# Predictions of a model fitted to DFT (not calculations)

We ran ML-r2SCAN+rVV10 on the Y2MgNSe2F (100) surface [P21/m, no. 11] and found that its ionization potential is 5.10 eV.